Machine-learning estimates, not calculations

Calculations on cubic HfIr3(100) on a cubic Nb3Sn(110) substrate with ML-estimated r²SCAN+rVV10 yield a W_sep of 5.96 J m⁻².

With ML-estimated r²SCAN+rVV10, we obtain for Cmcm ScGe2(021) on Pnnm RuAs2(010) (remark: this method failed a lab check: work of separation) a W_sep of 1.76 J m⁻².

With ML-estimated r²SCAN+rVV10, we obtain for tetragonal Ni3P(110) on a cubic Cr3Si(100) substrate a W_sep of 3.76 J m⁻².

With ML-estimated r²SCAN+rVV10, we obtain for hexagonal V2AlC(0001) on a hexagonal Pt2Ge(10-11) substrate a W_sep of 4.77 J m⁻².

With ML-estimated r²SCAN+rVV10, we obtain for monoclinic SrAl4O7(001) on a cubic ScPtSb(110) substrate a W_sep of 1.88 J m⁻².

Calculations on cubic ScNi2(100) on a cubic ThGe(100) substrate with ML-estimated r²SCAN+rVV10 yield a W_sep of 2.67 J m⁻².

Calculations on tetragonal Sn(100) on a hexagonal Zr5Al3C(10-10) substrate with ML-estimated r²SCAN+rVV10 yield a W_sep of 2.25 J m⁻².

Calculations on tetragonal NbPd3(001) on a cubic NiSi2(111) substrate with ML-estimated r²SCAN+rVV10 yield a W_sep of 3.57 J m⁻².

With ML-estimated r²SCAN+rVV10, we obtain for cubic Ag(110) on a cubic Sc2O3(110) substrate (remark: this method failed a lab check: work of separation) a W_sep of 0.91 J m⁻².

With ML-estimated r²SCAN+rVV10, we obtain for Tl(0001) on an AlN(11−20) substrate (remark: this method failed its lab check) a W_sep of 0.68 J m⁻².

With ML-estimated r²SCAN+rVV10, we obtain for hexagonal Tm(10-10) on a rhombohedral La4Ti3O12(10-14) substrate (remark: this method failed a lab check: work of separation) a W_sep of 2.61 J m⁻².

Calculations on P63/mmc Nd(0001) on P63/mmc WS2(0001) with ML-estimated r²SCAN+rVV10 (remark: this method failed a lab check: work of separation) yield a W_sep of 1.12 J m⁻².

Calculations on cubic LaRu2(100) on a cubic TiN(100) substrate with ML-estimated r²SCAN+rVV10 yield a W_sep of 2.26 J m⁻².

With ML-estimated r²SCAN+rVV10, we obtain for rhombohedral RbErS2(10-14) on a cubic Li2Te(111) substrate a W_sep of 0.59 J m⁻².

Calculations on Pt3Sn(111) on a HfN(110) substrate with ML-estimated r²SCAN+rVV10 (remark: this method has passed no lab check, and failed one on pairs that react) yield a W_sep of 3.9 J m⁻².

With ML-estimated r²SCAN+rVV10, we obtain for hexagonal TiB2(0001) on an orthorhombic Co2Si(100) substrate a W_sep of 5.68 J m⁻².